Approximate values from a learned model for real and hypothetical materials (not calculations):

[ML-DFT (r2SCAN)] monoclinic Sn₂SrO₅ (C2, #5): ε_elec from r2SCAN = 3.83
[ML-DFT (r2SCAN)] monoclinic RuY₂O₆ (C2/c, #15): electronic dielectric constant = 5.42